Estimates, from a fitted model

Columns: ML-estimated enthalpy of formation ΔH_f [eV atom⁻¹]; ML-estimated total thermal conductivity [W/m·K]; ML-estimated Debye characteristic temperature [K]; ML-estimated melting point [K]
CaC₃O₆: -1.86, 3.29, 405, 910
LaO: -3.13, 42.8, 357, 2700